Surrogate-model predictions for materials that may not exist:

(001) Ag2 S2 Se2 Si1 Zn1 surface (C2), from the bulk band edges; ML-r²SCAN; ionization energy: 5.4 eV
(001) B1 Bi1 Ca1 S4 surface (C2/m), from the bulk band edges; ML-r2SCAN+rVV10; ionization energy: 6.1 eV
(30-31) Al1 Ca3 O3 P1 surface (P6₃/mmc), from the bulk band edges; ML-HSE06; ionization energy: 3.3 eV
Cs4PrTm3Cd3Te11 (P-4m2), (111) surface, from the bulk band edges; ML-r2SCAN+rVV10 (remark: 4f levels left out); ionization energy: 4.5 eV
NaLiWO4 (P4122), (210) surface, from the bulk band edges; ML-HSE06; ionization energy: 8.1 eV
(001) O24 Pt6 Se3 Sr4 V2 surface (Cm), from the bulk band edges; ML-HSE06; ionization energy: 5.8 eV
(011) Cr1 Mg1 O4 surface (Cmcm), from the bulk band edges; ML-HSE06; ionization energy: 9.3 eV
(010) Ba1 In4 Se7 surface (Pc), from the bulk band edges; ML-r2SCAN+rVV10; ionization energy: 5.9 eV